Predictions of a model fitted to DFT for known or invented materials (not calculations)

amorphous germanium oxynitride (GeO₀.₈₁₉N₀.₇₈₇) by ML-r2SCAN+rVV10 (remark: a learned potential made the glass) => formation energy E_f -0.93 eV per atom
a-Sn₀.₅₇W₀.₂₈Zn₀.₁Ga₀.₀₅O₂.₁₅ by ML-r2SCAN+rVV10 (remark: a learned potential made the glass) => formation energy E_f -1.89 eV per atom
a-Te₀.₇₂P₀.₂In₀.₀₈O₂.₀₆ by ML-r2SCAN+rVV10 (remark: a learned potential made the glass) => formation energy E_f -1.42 eV per atom
amorphous silicon boron barium oxynitride (Si₀.₇B₀.₂₂Ba₀.₀₈O₀.₁₅₁N₁.₁₀₆) by ML-r2SCAN+rVV10 (remark: a learned potential made the glass) => formation energy E_f -1.27 eV per atom
a-Ta₀.₈₁Ba₀.₁₉O₂.₂₁ by ML-r2SCAN+rVV10 (remark: a learned potential made the glass) => formation energy E_f -3.12 eV per atom
a-Ta₀.₄₇Hf₀.₂₈Al₀.₂₅O₂.₁₁ by ML-r2SCAN+rVV10 (remark: a learned potential made the glass) => formation energy E_f -3.26 eV per atom
a-Ta₀.₆Zr₀.₁₈Bi₀.₁₄Te₀.₀₈O₂.₂₃ by ML-r2SCAN+rVV10 (remark: a learned potential made the glass) => formation energy E_f -2.83 eV per atom
amorphous silicon scandium oxynitride (Si₀.₈₈Sc₀.₁₂O₁.₅₃₄N₀.₂₇₁) by ML-r2SCAN+rVV10 (remark: a learned potential made the glass) => formation energy E_f -2.71 eV per atom
a-Ni₀.₅₃B₀.₃₈Si₀.₀₉ (density 2.527 g/cm³) by ML-r2SCAN+rVV10 (remark: a learned potential made the glass) => formation energy E_f -0.01 eV per atom
amorphous Cu49La28Si23 oxide by ML-r2SCAN+rVV10 (remark: a learned potential made the glass) => formation energy E_f -2.57 eV per atom
amorphous boron-carbon-hydrogen (46 at.% B, 44 at.% C and 10 at.% H, density 2.249 g/cm³) by ML-r2SCAN+rVV10 (remark: a learned potential made the glass) => formation energy E_f 0.34 eV per atom
Ir₀.₄₂Fe₀.₂₇Al₀.₂₃Ta₀.₀₈ amorphous alloy by ML-r²SCAN (remark: a learned potential made the glass) => formation energy E_f -0.29 eV per atom
a-Sb₀.₅₅Se₀.₃₅Ge₀.₁ by ML-r2SCAN+rVV10 (remark: a learned potential made the glass) => formation energy E_f -0.03 eV per atom
amorphous hafnium silicon oxynitride (Hf₀.₇₇Si₀.₂₃O₁.₅₃N₀.₃₁₃) by ML-r2SCAN+rVV10 (remark: a learned potential made the glass) => formation energy E_f -3.18 eV per atom
a-S₀.₃₉B₀.₂₃Ge₀.₂₃Se₀.₁₅ by ML-r2SCAN+rVV10 (remark: a learned potential made the glass) => formation energy E_f -0.32 eV per atom
a-Al-B (50 at.% B, balance Al) by ML-r²SCAN (remark: a learned potential made the glass) => formation energy E_f -0.03 eV per atom
Co₀.₇₈Hf₀.₁₈W₀.₀₄ amorphous alloy by ML-r²SCAN (remark: a learned potential made the glass) => formation energy E_f 0.00 eV per atom
amorphous Hf62Zr22Al16 oxide by ML-r2SCAN+rVV10 (remark: a learned potential made the glass) => formation energy E_f -3.64 eV per atom
Fe₀.₆₂Cr₀.₂₅B₀.₁₃ amorphous alloy by ML-r²SCAN (remark: a learned potential made the glass) => formation energy E_f 0.20 eV per atom
amorphous aluminum silicon oxynitride (Al₀.₇₃Si₀.₂₇O₁.₃₅₇N₀.₁₈₅) by ML-r2SCAN+rVV10 (remark: a learned potential made the glass) => formation energy E_f -2.88 eV per atom
a-Hf₀.₈₇B₀.₁₃O₁.₉₄ by ML-r2SCAN+rVV10 (remark: a learned potential made the glass) => formation energy E_f -3.60 eV per atom
amorphous Sn38La25In22Zr15 oxide by ML-r2SCAN+rVV10 (remark: a learned potential made the glass) => formation energy E_f -2.56 eV per atom
amorphous Al78Zn22 by ML-r²SCAN (remark: a learned potential made the glass) => formation energy E_f 0.01 eV per atom
a-Sn₀.₅₉Ge₀.₃₆Sc₀.₀₅O₁.₉₈ by ML-r2SCAN+rVV10 (remark: a learned potential made the glass) => formation energy E_f -1.78 eV per atom